Surrogate-model predictions

Task: estimate the ML-predicted HSE06 result for substitutional Pd on the Si sublattice paired with a F_i interstitial in Si-I (remark: shallow levels aren't counted).
Answer: location of ε(+1/0) above the valence band edge 0.62 eV

Q: What does estimated HSE06 give for indium in place of one hafnium atom beside carbon substituting for hafnium in monoclinic HfO2 in P21/c (remark: shallow levels aren't counted)?
A: The -3/-5 charge-state transition energy above the VBM is 5.24 eV.